# Surrogate-model predictions for materials that may not exist (not first-principles results)

formula	symmetry	case	theory	result
Co5Ge	Cmme	(110) slab	ML-RPBE	ΔE_H (RPBE) -0.42 eV
NaRh3O6	Pnma	(101) slab	ML-RPBE	ΔE_O (RPBE) 1.84 eV
WGa	P4/nmm	(110) slab	an ML model of the study of adsorption in HSE06+D4 (starting from r²SCAN's structures)	E_ads of H2O (HSE06+D4) -0.59 eV
La2Rh3Ge5	Ibam	(010) surface	ML-r2SCAN meta-GGA	adsorption energy of H2O calculated with the r²SCAN functional -0.69 eV
Cd(OH)Cl	P63mc	(10-10) surface	ML-RPBE	ΔE_H (RPBE) 0.82 eV
Ge3Al2H	P-3m1	(10-12) slab	ML-r2SCAN meta-GGA	adsorption energy of H2O calculated with the r²SCAN functional -0.83 eV
MgVN2	P6_3/mmc	(10-10) slab	ML-BEEF-vdW, on RPBE's structures	E_ads of OH (BEEF-vdW) -1.29 eV
Hg6MoW7S16	P2_1	(001) slab	ML-RPBE	ΔE_H (RPBE) 0.38 eV